Compound, Functional, Remark, Result
"junction between BiInO3 and BiGaO3, (001) orientation, at the in-plane lattice constant of NdGaO3", an ML model of a dielectric-dependent hybrid + SOC, this method failed a lab check, ΔE_c (BiGaO3 relative to BiInO3) -0.25 eV
"junction between BaTiO3 and PbZrO3, (001) orientation, at the in-plane lattice constant of SrTiO3", an ML model of a dielectric-dependent hybrid + SOC, this method failed a lab check, ΔE_c (PbZrO3 relative to BaTiO3) 0.57 eV
"junction between β-(InxGa1−x)2O3 (x = 0.25) and β-(AlxGa1−x)2O3 (x = 0.625), (001) orientation, at the in-plane lattice constant of β-Al0.75Ga1.25O3", an ML model of a dielectric-dependent hybrid + SOC, this method failed a lab check, ΔE_c (β-Al1.25Ga0.75O3 relative to β-In0.5Ga1.5O3) 1.58 eV
"junction between β-(AlxGa1−x)2O3 (x = 0.625) and β-(AlxGa1−x)2O3 (x = 0.25), (001) orientation, at the in-plane lattice constant of β-Ga2O3", an ML model of a dielectric-dependent hybrid + SOC, this method failed a lab check, ΔE_c (β-Al0.5Ga1.5O3 relative to β-Al1.25Ga0.75O3) -0.72 eV
Sr0.5Ca0.5TiO3/KTa0.75Sb0.25O3 on SrSnO3(001), an ML model of a dielectric-dependent hybrid + SOC, this method failed a lab check, ΔE_c (KTa0.75Sb0.25O3 relative to Sr0.5Ca0.5TiO3) 0.03 eV
"junction between LaGaxY1−xO3 (x = 0.25) and BaZrxSn1−xO3 (x = 0.5), (001) orientation, at the in-plane lattice constant of PbHfO3", an ML model of a dielectric-dependent hybrid + SOC, this method failed a lab check, ΔE_c (BaZr0.5Sn0.5O3 relative to LaGa0.25Y0.75O3) -0.24 eV
Ba0.5Sr0.5TiO3/AgTaO3 on SrTiO3(001), an ML model of a dielectric-dependent hybrid + SOC, this method failed a lab check, ΔE_c (AgTaO3 relative to Ba0.5Sr0.5TiO3) 0.23 eV
β-Al1.5In0.5O3/β-Al1.25Ga0.75O3 on β-Al1.25Ga0.75O3(010), an ML model of a dielectric-dependent hybrid + SOC, this method failed a lab check, ΔE_c (β-Al1.25Ga0.75O3 relative to β-Al1.5In0.5O3) 0.66 eV
"junction between PbTiO3 and KSbO3, (001) orientation, at the in-plane lattice constant of La0.5Bi0.5Al0.5Sc0.5O3", an ML model of a dielectric-dependent hybrid + SOC, this method failed a lab check, ΔE_c (KSbO3 relative to PbTiO3) -2.27 eV
"junction between Ba0.5Pb0.5Ti0.75Ge0.25O3 and BaxPb1−xTiO3 (x = 0.5), (001) orientation, at the in-plane lattice constant of NdScO3", an ML model of a dielectric-dependent hybrid + SOC, this method failed a lab check, ΔE_c (Ba0.5Pb0.5TiO3 relative to Ba0.5Pb0.5Ti0.75Ge0.25O3) -0.05 eV
LaScO3/KTaO3 on LaInO3(001), an ML model of a dielectric-dependent hybrid + SOC, this method failed a lab check, ΔE_c (KTaO3 relative to LaScO3) -2.45 eV
"junction between KNbO3 and CaZrO3, (001) orientation, at the in-plane lattice constant of KNbO3", an ML model of a dielectric-dependent hybrid + SOC, this method failed a lab check, ΔE_c (CaZrO3 relative to KNbO3) 2.82 eV
PbHfO3/LaAl0.25Sc0.75O3 on Ba0.5Pb0.5SnO3(001), an ML model of a dielectric-dependent hybrid + SOC, this method failed a lab check, ΔE_c (LaAl0.25Sc0.75O3 relative to PbHfO3) 1.98 eV
"junction between CaSnO3 and BaSnO3, (001) orientation, at the in-plane lattice constant of SrTiO3", an ML model of a dielectric-dependent hybrid + SOC, this method failed a lab check, ΔE_c (BaSnO3 relative to CaSnO3) -1.30 eV
"junction between β-(AlxGa1−x)2O3 (x = 0.25) and β-Al0.25In0.25Ga1.5O3, (010) orientation, at the in-plane lattice constant of β-Al0.25Ga1.75O3", an ML model of a dielectric-dependent hybrid + SOC, this method failed a lab check, ΔE_c (β-Al0.25In0.25Ga1.5O3 relative to β-Al0.5Ga1.5O3) -0.51 eV
PbZrO3/CaZrO3 on LaScO3(001), an ML model of a dielectric-dependent hybrid + SOC, this method failed a lab check, ΔE_c (CaZrO3 relative to PbZrO3) 1.48 eV